Output of a DFT surrogate for possibly hypothetical materials (not calculations).

- cubic PtDySb (space group F-43m, No. 216), W_Sb center: ML-r²SCAN with HSE06 band edges (remark: further charges may be stable; 4f levels left out) (+1/0) thermodynamic transition level above the valence band edge 0.15 eV